Estimates for ideal, clean interfaces

{"formula": "Pd(001) coating on Sc-terminated ScB2(11−21)", "xc": "ML-r²SCAN+rVV10", "remark": "this method has passed no lab check, and failed one on pairs that react", "work of separation [J/m²]": 3.87}
{"formula": "Ti(0001) coating on PbWO4(001)", "xc": "ML-r²SCAN+rVV10", "remark": "this method failed a lab check: a work of adhesion's change between two substrates", "work of separation [J/m²]": 3.11}